Estimates, from a fitted model

For each compound: ML-estimated energy gap [eV]; ML-estimated bulk modulus [gigapascals]; ML-estimated Debye θ [K]
Mo0.8Ti0.2S2: 1.1 66 350
Cs3Bi3PdSe7: 0.65 23.8 150
Ba3MgSb2F18: 6.8 37.5 280
SrK2As2S7: 2.4 20.0 210
rhombohedral Sr7Zr(BS3)6 [R-3]: 2.7 30.2 270
CdZnTe2O6: 3.8 46.9 260
Mg0.8Ti2Al0.2O5: 3.4 165 660
cubic Pt0.6Fe0.4PS [P2_13]: 0.78 167 450
Cd4Cl6S: 4.0 29.9 180
HSc(SeO3)2: 5.3 34.0 310
Li0.9Tl0.1HS: 3.4 15.3 260
Li2Gd2As2Se9: 1.5 35.8 210
K5Bi(AsSe3)4: 1.5 17.0 160
CsCl0.4F0.6: 8.1 21.0 160
Li2PtO2.85Se0.15: 1.8 101 370
Sr3Sc0.04Sb1.9Te0.1: 1.1 36.1 200
cubic Mn0.4Fe0.6NbO2N [Pm-3m]: 1.3 168 450
BNbS4: 2.0 37.1 320
EuBr3 [C2/m]: 2.5 22.2 150
Cd0.39Hg0.61Te: 0.33 40.8 140
Mn0.75Co0.25N: 0.61 167 500
Sr2AlSbO6: 4.4 178 590
monoclinic Ta2FeS6 [C2/m]: 1.0 44.3 250
Sr2TmSbO6: 4.1 149 460
ScAsO4: 5.6 175 580
Bi0.1Sb1.9Se2.73S0.27: 1.1 31.2 180
Mg(LaS2)2: 2.9 67 290
Dy3GaS4.5Se1.5: 2.5 73 270
BaZrTe3: 0.35 42.2 180
Rb3SeFO4: 5.3 24.9 210
BSe4P: 2.2 16.3 170
Sr3P3H2ClO11: 7.1 63 410